MoS35TaW17 (Cm, No. 8), (20-1) surface, from the bulk band edges by ML-HSE06 => VBM depth below vacuum 5.42 eV
Ca(SCN)2·4H2O (P3_221, No. 154) by ML-r²SCAN+rVV10 => incompressibility 24.2 GPa